{"compound": "tetragonal AgPd6Se", "space_group": "P4/mmm, tetragonal", "method": "ML-DFT (r2SCAN)", "predicted band gap [eV]": 0.00}
{"compound": "La18Si3Sb42PdRu7", "space_group": "Cm", "method": "ML-DFT (r2SCAN)", "predicted band gap [eV]": 0.00}
{"compound": "Fe (110) on litharge-type PbO (001)", "method": "ML-r2SCAN+rVV10", "remark": "this method failed a lab check", "work of separation (WoS) [J/m^2]": 0.98}
{"compound": "RuAl (110) on SiO2 (101) (α-cristobalite type)", "method": "ML-r2SCAN+rVV10 with HSE06 band edges", "Schottky barrier to the conduction band [eV]": 3.71}